Surrogate-model predictions for real and hypothetical materials (not simulated directly)

With ML-r²SCAN and HSE06, we obtain for In7Al8IrO24 (No. 164) a static dielectric constant of 11.7.

With ML-r²SCAN+rVV10, we obtain for Pnnm FeP2(001) on P-4m2 InGaP2(100) [zincblende (110)] (remark: this method failed a lab check) a work of separation of 1.74 J m⁻².